A fitted model's guesses for known or invented materials (not calculations):

Q: What does ML-HSE06 with spin–orbit coupling give for In0.375Ga0.625As0.875Sb0.125/In0.25Ga0.75As on GaAs(001) (remark: this method failed a lab check)?
A: The ΔEv (first layer relative to the second layer) is 0.27 eV.

Task: estimate the ML-HSE06 with spin–orbit coupling result for In0.25Ga0.75As0.3125P0.6875/GaAs0.8125P0.1875 on In0.375Al0.625As(001) (remark: this method failed a lab check).
Answer: ΔEv (first layer relative to the second layer) -0.20 eV

Q: What does ML-HSE06 with spin–orbit coupling give for the In0.25Al0.5625Ga0.1875As/AlAs1−xPx (x = 0.25) heterojunction, pseudomorphic on InP(001) (remark: this method failed a lab check)?
A: The ΔEv (first layer relative to the second layer) is 0.21 eV.

Task: estimate the ML-HSE06 with spin–orbit coupling result for the CdxZn1−xO (x = 0.25)/InxGa1−xN (x = 0.125) heterojunction, pseudomorphic on AlN(0001) (remark: this method failed a lab check).
Answer: ΔEv (first layer relative to the second layer) 0.07 eV